Estimates, from a fitted model

ML-estimated lattice constant a [nm]:
Na2MgFe(CN)6 (Fm-3m): 0.881
InAlS3 (P61): 0.697
Sc$_{0.29}$Ti$_{0.71}$Al$_{3}$ (Pm$\bar{3}$m, No. 221): 0.4096
SmAuP (P63/mmc): 0.4210
HoMn$_{6}$Si$_{5}$Ga (P6/mmm, No. 191): 0.5161
Na$_{0.3}$K$_{0.7}$ClF$_{4}$ (I4/mcm, No. 140): 0.693
Eu2ZnPd2O7 (P-421m): 0.806
Hf2Rh4P3 (P-62m): 0.768
GdIr$_{4}$Si$_{12}$ (Im$\bar{3}$, No. 204): 0.826
NdNi5Al (P63/mmc): 0.4868
MnFeAsO (P4/nmm, No. 129): 0.3717
BaCoSi (F-43m): 0.4430
MgCo$_{6}$Si$_{6}$ (P6/mmm, No. 191): 0.5162
HgH$_{2}$O$_{2}$ (P4$_{3}$2$_{1}$2, No. 96): 0.4589
BaCo$_{3.1}$Ru$_{2.9}$O$_{11}$ (P6$_{3}$/mmc, No. 194): 0.639
AlN$_{0.95}$O$_{0.05}$ (P6$_{3}$mc, No. 186): 0.3394
Y$_{3}$Pt$_{8}$Sn$_{4}$ (P6$_{3}$mc, No. 186): 0.6076
NaRu$_{2}$ (Fd$\bar{3}$m, No. 227): 0.693
matlockite-type CeBrO: 0.4045
InSn2Pd5 (I4/mmm): 0.5333
Nb$_{2}$Sn$_{0.75}$Au$_{0.25}$C (P6$_{3}$/mmc, No. 194): 0.3298
FeP2O4 (Fd-3m): 0.965
Zn$_{3}$Ag$_{0.7}$Cl$_{0.3}$O$_{0.88}$ (Pm$\bar{3}$m, No. 221): 0.6121
Hg3S4PCl (P213): 0.809
YZn$_{1.93}$Cd$_{0.07}$Si$_{2}$ (I4/mmm, No. 139): 0.4103
La$_{0.23}$Y$_{0.77}$FeAsO (P4/nmm, No. 129): 0.3967
K$_{3}$GdAs$_{2}$O$_{8}$ (P$\bar{3}$m1, No. 164): 0.5983
SrKSeF (P4/nmm, No. 129): 0.4370
CeMn4Si8 (I4/mmm): 0.677
Na$_{0.94}$Al$_{0.98}$Si$_{1.06}$Ga$_{0.014}$ (P4/nmm, No. 129): 0.4250
AlBrO (F-43m): 0.4276
AgInTe0.06Se1.94 (I-42d): 0.6140